Estimated by a model fitted to DFT

Calculations on I-42d AgGaS2(110) on P21/c NdPO4(010) with ML-predicted r2SCAN+rVV10 yield a work of separation of 0.7 J/m².
Calculations on a film of cubic MgAg(100) on monoclinic Ba3P14(010) with ML-predicted r2SCAN+rVV10 (remark: this method failed a lab check: work of separation) yield a work of separation of 0.7 J/m².
With ML-predicted r2SCAN+rVV10, we obtain for a film of trigonal titanium ditelluride (0001) on cubic SrMg(111) a work of separation of 1.4 J/m².
With ML-predicted r2SCAN+rVV10, we obtain for a film of tantalum nitride (10-11) (P-6m2) on cubic thallium chloride (100) (remark: this method failed a lab check: work of separation) a work of separation of 1.3 J/m².